Learned estimates of DFT results (not first-principles results)

crystal  space group  system  functional  remark  result
Si6As8Se3  P31m, No. 157  Si_As  ML-HSE06  further charges may be stable  (0/-) level relative to the valence band maximum 0.4 eV
film of trigonal Sm2O2S(01-11) on cubic CaF2(110)  -  -  ML-r2SCAN+rVV10 with HSE06 band edges  4f levels left out  ΔEv (Sm2O2S relative to CaF2) 4.2 eV